Machine-learning estimates for real and hypothetical materials

Ru(0001) coating on Zr-terminated CaZrO3(010)
functional: ML-r2SCAN+rVV10 with HSE06 band edges
electron barrier: 2.37 eV

Mo(110) coating on PbO(001)
functional: ML-r2SCAN+rVV10 with HSE06 band edges
electron barrier: 0.60 eV

TiAl(101) on BN(0001) (layered boron nitride structure)
functional: ML-r2SCAN+rVV10 with HSE06 band edges
electron barrier: 3.11 eV

In(101) coating on Al-terminated LiAlO2(101)
functional: ML-r2SCAN+rVV10 with HSE06 band edges
electron barrier: 2.76 eV

Au(111) on MgF2(100) (rutile structure)
functional: ML-r2SCAN+rVV10 with HSE06 band edges
electron barrier: 3.25 eV

RuAl(110) coating on LiNbO3(11−20)
functional: ML-r2SCAN+rVV10 with HSE06 band edges
electron barrier: 1.06 eV

Mo(110) coating on 4H-type SiC(10−10)
functional: ML-r2SCAN+rVV10 with HSE06 band edges
electron barrier: 1.56 eV

AgMg(110) coating on LaAlO3(11−20)
functional: ML-r2SCAN+rVV10 with HSE06 band edges
electron barrier: 1.08 eV

V(110) coating on LaInO3(100)
functional: ML-r2SCAN+rVV10 with HSE06 band edges
electron barrier: 0.55 eV

Ni(111) coating on layered boron nitride-type BN(0001)
functional: ML-r2SCAN+rVV10 with HSE06 band edges
electron barrier: 3.14 eV

Pd(111) coating on polar orthorhombic hafnia-type HfO2(210)
functional: ML-r2SCAN+rVV10 with HSE06 band edges
electron barrier: 3.38 eV

Fe(110) coating on TiO2-terminated SrTiO3(001)
functional: ML-r2SCAN+rVV10 with HSE06 band edges
electron barrier: 0.23 eV

W(110) on ZnTiO3(0001) (ilmenite structure)
functional: ML-r2SCAN+rVV10 with HSE06 band edges
electron barrier: 1.09 eV

Au(111) coating on SrO-terminated SrTiO3(001)
functional: ML-r2SCAN+rVV10 with HSE06 band edges
electron barrier: 2.28 eV

Cd(0001) on YF3(001) (β-YF3 structure)
functional: ML-r2SCAN+rVV10 with HSE06 band edges
electron barrier: 4.01 eV

Tl(0001) coating on Sc2Si2O7(111)
functional: ML-r2SCAN+rVV10 with HSE06 band edges
electron barrier: 1.82 eV

Au(001) coating on CaZrO3(001)
functional: ML-r2SCAN+rVV10 with HSE06 band edges
electron barrier: 2.58 eV

Ni(001) coating on B2O3(01−11)
functional: ML-r2SCAN+rVV10 with HSE06 band edges
electron barrier: 3.30 eV

Ni(001) on MgO(110) (rock salt structure)
functional: ML-r2SCAN+rVV10 with HSE06 band edges
electron barrier: 3.13 eV

Ca(111) coating on LiF(110)
functional: ML-r2SCAN+rVV10 with HSE06 band edges
electron barrier: 3.88 eV

Tl(0001) coating on La2SiO5(100)
functional: ML-r2SCAN+rVV10 with HSE06 band edges
electron barrier: 2.51 eV

Tl(0001) coating on K-terminated KMgF3(001)
functional: ML-r2SCAN+rVV10 with HSE06 band edges
electron barrier: 4.58 eV

W(110) coating on Ta2O5(111)
functional: ML-r2SCAN+rVV10 with HSE06 band edges
electron barrier: 0.89 eV

Au(111) coating on La2O3(0001)
functional: ML-r2SCAN+rVV10 with HSE06 band edges
electron barrier: 3.20 eV